Estimated by a model fitted to DFT

Task: estimate the surrogate HSE06 result for Te on O's site next to interstitial Li in monoclinic HfO2.
Answer: binding energy (positive if they attract) (between neutral defects) 0.46 eV

Task: estimate the estimated HSE06 result for In in interstitial configuration carrying total charge +1 in ZrO2 (tetragonal).
Answer: rate-limiting migration barrier 1.41 eV